a Re₃B contact on AlGaN₂(0001) was studied in ML-DFT-r2SCAN, where its energy per unit interface area equals 2.8 J m-2.
a NbO contact on InGaAs₂(001) was studied in ML-DFT-r2SCAN, where its energy per unit interface area equals -0.3 J m-2.